ML-r2SCAN+rVV10 gives BPF6 (space group P1) an estimated band gap of 6.27 eV.

ML-r2SCAN+rVV10 with HSE06 band edges gives Pm-3m KZnF3(110) on P-4m2 AlInP2(100) [zincblende (110)] a valence offset (film less substrate) of -3.97 eV.

ML-r2SCAN+U predicts that Sr2CaMn6Cu3O18 (space group P1) has a hole mass of 4.9 m_e.

ML-PBEsol + spin-orbit coupling gives KNaLaYSn12 (space group Cm) a resistivity at 300 K of 55 μΩ cm.